Properties predicted by machine learning (not calculations):

Compound & Space group & Case & Method & E_surf [J/m2] \\
\hline
Rb3OBr & P63/mmc & (11-21) surface & ML-r²SCAN+rVV10 & 0.29 \\